Values estimated by a neural network for materials that may not exist

* La₂AlRhZn [P4/nmm]: ML-r2SCAN meta-GGA K0 57 GPa
* SrCa₇BeZn₇O₁₆ [P1̄]: ML-r2SCAN meta-GGA CBM effective mass 0.4 m_0
* Pb₂TiSe₄ [P2₁/m]: ML-r2SCAN+rVV10 CBM effective mass 1.5 m_0
* NiGa on top of Si(100), with B segregated at the interface: ML-r2SCAN with HSE06 band edges (remark: this method failed a lab check) barrier height ΦBn 0.6 eV